Values estimated by a neural network for materials that may not exist (not simulated directly).

When Ta3Au on amorphous ZrO2 is calculated with ML-r²SCAN (remark: a learned potential made the glass; this method failed a lab check), the effective work function of the metal on the dielectric is 3.99 eV.

We ran ML-r²SCAN with HSE06 band edges on substitutional chlorine on the oxygen site in LaV3O9 (lanthanum vanadium oxide) (space group P21/m) (growth conditions giving the lowest defect formation energy) (remark: further charges may be stable) and found that its midgap formation energy is 0.89 eV.

When FrRb4Br5 (francium rubidium bromide) (space group Immm) is calculated with ML-r²SCAN+rVV10, the effective hole mass is 2.82 m₀.

When the (001) surface of ZrTi2C3 (space group I4/mmm) is calculated with ML-r²SCAN, the r2SCAN-calculated hydrogen adsorption energy ΔE_H is -0.64 eV.

When O migration by the vacancy mechanism in La3O4(NO3) (space group Cmmm) (charge: -2, path: the easiest) is calculated with ML-HSE06 on a learned potential's paths, the migration energy is 0.66 eV.

When GaB4As5 (space group C2) is calculated with ML-r²SCAN+rVV10, the estimated electronic band gap is 1.07 eV.

When a (100) slab of Sr3SiO4S (space group Pnma) (from the bulk band edges) is calculated with ML-r²SCAN, the VBM depth below vacuum is 4.77 eV.

We ran ML-r²SCAN+rVV10 with HSE06 band edges on the CuZn(110)/LaOCl(001) interface and found that its electron barrier height is 2.13 eV.